Estimates, from a fitted model

compound | ML-estimated rigidity [GPa]
Mn2Al2ZnO6 63
orthorhombic Na<sub>2</sub>Ga<sub>0.3</sub>Si<sub>0.7</sub>Se<sub>3</sub> [Imm2] 11.0
Ni6C5 87
Pb3CoPtO6 35.0
Cr2OsC [P63/mmc] 162
TiEuSbO₆ [Pnma] 76
Na<sub>2</sub>Co<sub>2</sub>Ni<sub>3</sub>F<sub>14</sub> 32.0
ErGaO<sub>3</sub> 85